Formula & Symmetry & Method & Intensity reflection coefficient at 450 nm [%] \\
\hline
Ca2Ni3 & P4332 & ML-r²SCAN & 50.7 \\
AgZnGaMg$_2$ & #11 & ML-r²SCAN & 75.5 \\
La$_2$Pd$_2$Al$_3$ & #12 & ML-r²SCAN & 52.9 \\
PdIr$_5$Ga$_6$ & #51 & ML-r²SCAN & 43.8 \\
Ba$_2$RhIn$_4$Ga$_3$ & #115 & ML-r²SCAN & 55.1 \\
AuAs$_3$S & #11 & ML-r²SCAN+rVV10 & 47.6 \\
TiRh$_6$Zn$_5$ & #65 & ML-r²SCAN & 54.3 \\
La$_3$Ni$_2$Si$_2$N$_3$ & #139 & ML-r²SCAN & 32.1 \\
SrGa$_2$Ge & #166 & ML-r²SCAN & 54.6 \\
Y$_3$In$_4$Mg$_2$ & #12 & ML-r²SCAN & 52.0 \\
SrBa$_4$Pd$_4$ & #160 & ML-r²SCAN & 40.5 \\
Cs$_3$CuAs$_3$ & #12 & ML-r²SCAN & 27.5 \\
Mg4RhIn & Pmmm & ML-r²SCAN & 62.5 \\
Ag$_6$InSb & #25 & ML-r²SCAN & 63.8 \\
Pd$_6$GaC & #121 & ML-r²SCAN & 55.0 \\
Co$_2$RuGaN & #123 & ML-r²SCAN & 46.5 \\
Y$_2$Cu$_6$AlSi & #12 & ML-r²SCAN & 46.6 \\
Ca2LaB6 & I-43m & ML-r²SCAN & 27.9 \\
Ba$_4$Ga$_2$Cu$_9$Sn$_2$Pt$_3$ & #51 & ML-r²SCAN & 47.4 \\
Hf$_3$Pd$_2$In$_2$ & #166 & ML-r²SCAN & 48.2 \\
CuAu$_6$Sb & #123 & ML-r²SCAN & 58.1 \\
Dy$_4$Zn$_3$Ge & #166 & ML-r²SCAN & 51.8 \\
Co$_2$NbAu & #123 & ML-r²SCAN & 60.8 \\
Sn$_3$TeS$_2$ & #71 & ML-r²SCAN+rVV10 & 64.3 \\